compound & space group & method & c$_V$(298 K) [kJ/(kg K)] \\
\hline
Ag$_4$Sb$_4$Pd$_3$PtS$_8$ & P1 & ML-r2SCAN+rVV10 & 0.273 \\
magnesium tin selenide MgSnSe$_3$ & R$\bar{3}$ & ML-r2SCAN meta-GGA & 0.312 \\
mercury ruthenium oxide HgRuO$_4$ & Pnc2 & ML-r2SCAN meta-GGA & 0.318 \\
rubidium protactinium fluoride Rb$_2$PaF$_7$ & C2/c & ML-r2SCAN meta-GGA & 0.414 \\
Sc-Ti-Al-Pd compound Sc$_3$Ti$_3$Al$_4$Pd$_{14}$ & Cmmm & ML-r2SCAN meta-GGA & 0.300 \\
SiAsZn$_3$ & P4/mmm & ML-r2SCAN+rVV10 & 0.389 \\
yttrium bismuth oxide Y$_3$BiO$_6$ & Cmcm & ML-r2SCAN meta-GGA & 0.360 \\
Sr$_2$Ca$_2$AlGa$_2$BO$_{10}$ & Imma & ML-r2SCAN meta-GGA & 0.563 \\
Sr$_2$Sm$_2$Ag$_2$As$_6$O$_{17}$ & P$\bar{1}$ & ML-r2SCAN meta-GGA & 0.399 \\
Ba(IO$_3$)$_2$ & Fdd2 & ML-r2SCAN meta-GGA & 0.367 \\
La2NiSnO6 & P21/c & ML-r2SCAN meta-GGA & 0.367 \\
ordered HgSn$_{0.5}$Ge$_{0.5}$P$_2$ & I$\bar{4}$ & ML-r2SCAN meta-GGA & 0.252 \\